gallium aluminum phosphide GaAl$_{2}$P$_{3}$ in Cc, no. 9, point defect Mg$_\text{Ga}$; an ML model of the study of a defect (r²SCAN, against HSE06's band edges) (remark: further charges may be stable); defect's formation energy in mid-gap, under the growth that favours it: 0.63 eV